A fitted model's guesses for known or invented materials (not first-principles results)

Formula  Functional  Remark  Separation work [J m⁻²]
Al4CO4(110) [Cmc2_1] on a GaPO4(0001) [P3_121] substrate  ML-r²SCAN+rVV10  this method failed a lab check  2.26
I4/mcm CoSn2(100) on P6422 TaSi2(10-10)  ML-r²SCAN+rVV10  this method failed a lab check  2.43